Machine-learning estimates, not calculations

monoclinic ZrO2 in P21/c, Cd on Zr's site next to Cl on O's site
functional: ML-predicted hybrid DFT (HSE06)
E_bind (> 0 is attractive) for (Cd_{Zr}-Cl_{O})⁺ formed from Cd_{Zr}⁰ + Cl_{O}⁺: 1.33 eV